Approximate values from a learned model for real and hypothetical materials

Q: What does ML-r²SCAN+rVV10 give for Cs₂MgNb₆Br₁₈ in R3̄?
A: The bulk modulus under hydrostatic loading is 27 GPa.